ML-HSE06 predicts that Al11Si2B9C13 [P1, no. 1] has a predicted VBM–CBM gap of 0.84 eV.

ML-HSE06 predicts that the cerium zirconium oxide Ce3ZrO8 [P-1, no. 2] has a predicted VBM–CBM gap of 3.52 eV.

ML-HSEsol predicts that CuAl6Si4C9 [P2_1/c, no. 14] has a predicted VBM–CBM gap of 0.51 eV.

ML-HSE06 predicts that C17H19NO2S [Cc, no. 9] has a predicted VBM–CBM gap of 4.33 eV.

ML-HSE06 predicts that CeMo2SbS9 [P31] has a predicted VBM–CBM gap of 1.41 eV.

ML-GW (G₀W₀@r2SCAN) predicts that calcium titanium oxide (CaTiO3) [Pnma, no. 62] has a predicted VBM–CBM gap of 4.16 eV.

ML-HSE06 predicts that Ba4CoO4Se [P3m1, no. 156] has a predicted VBM–CBM gap of 3.04 eV.

ML-HSE06 predicts that ordered TiI1.5Cl1.5 [P-43m, no. 215] has a predicted VBM–CBM gap of 2.36 eV.

ML-HSE06 gives Ca2Sc2Be3Zn3Si2 [P-62m, no. 189] a predicted VBM–CBM gap of 0.00 eV.

ML-HSE06 gives the strontium lanthanum oxide SrLa2O4 [I-42d, no. 122] a predicted VBM–CBM gap of 5.24 eV.

ML-HSE06 predicts that C16H17NO [P2_1, no. 4] has a predicted VBM–CBM gap of 4.34 eV.

ML-HSE06 predicts that the potassium aluminum titanium oxide KAlTi2O6 [C2/c, no. 15] has a predicted VBM–CBM gap of 5.41 eV.